formula, symmetry, system, functional, remark, result
orthorhombic Pd₅Ga₃, Pbam, "neutral Ga vacancy defect (v(Ga)), in the gallium-rich limit", ML-r²SCAN, -, formation energy 1.52 eV
Cu(111) on Al-ended AlB2(0001) (aluminium diboride structure), -, -, ML-r2SCAN+rVV10, this method failed a lab check, work of separation 3.09 J/m²
triclinic Cs₃KZr₂O₈, P1, "K–Zr antisite pair, charge: 0", ML-r²SCAN, -, energy to exchange two nearby atoms 1.84 eV
monolayer GeSe on Os(10-10), -, -, ML-r2SCAN+rVV10 with HSE06 band edges, this method failed a lab check, electron barrier 0.76 eV
Fm-3m Rb2TeCl6(111) on P-4m2 AlInP2(100) [zincblende (110)], -, -, ML-r2SCAN+rVV10 with HSE06 band edges, -, valence offset (film less substrate) -1.83 eV
"KZnF₃(110) grown on AlInP₂(112) [zincblende (110)], fit 2", -, -, ML-r2SCAN+rVV10 with HSE06 band edges, -, valence offset (film less substrate) -3.95 eV
"Au₃Ga/amorphous HfSiO₄ gate stack, interfacial oxygen 2 nm⁻²", -, -, ML-r²SCAN, a learned potential made the glass, unrelaxed work of separation 1.34 J/m²
hexagonal KAu₂In₃, P6/mmm, -, ML-r²SCAN, -, estimated band gap 0.00 eV
Cu6PbGe, P-6m2, -, ML-r²SCAN, -, plasma frequency 6.04 eV
Ca13Ir2, P-1, (20-3) surface, ML-r²SCAN, -, surface energy 0.50 J/m2
Al0.5625Ga0.4375As/GaAs on GaAs(110), -, -, ML-HSE06 with spin–orbit coupling, this method failed a lab check, hole barrier from the first layer into the second -0.33 eV
trigonal Na₂CaS₂, P-3m1, (0001) surface, ML-r²SCAN, -, surface energy 0.32 J/m2
BaIn2O4, P21/m, Ni on In's site, ML-HSE, further charges may be stable, transition level above valence band (0/-1) 1.62 eV
ZrW₂/AlP(001) interface, -, -, ML-r²SCAN, -, interface energy 0.46 J/m²
orthorhombic CsKS, Pnma, -, ML-r2SCAN+rVV10, -, hole mass 3.4 m_e
NiSi₂(111) contact to 1L MoSe₂, -, -, ML-r2SCAN+rVV10 with HSE06 band edges, this method failed a lab check, electron barrier 0.70 eV